Calculated results with some random noise added

formula, symmetry, case, method, result
wurtzite GaN, P63mc, substitutional As on the N sublattice beside As on the N site, approximate HSE06, transition level above valence band (+2/+1) 1.63 eV
bixbyite In2O3, -, Hf on In's site next to N on O's site, approximate HSE06, stabilization energy of the pair in Hf_In(+1) + N_O(-1) → Hf_In–N_O(0) -0.08 eV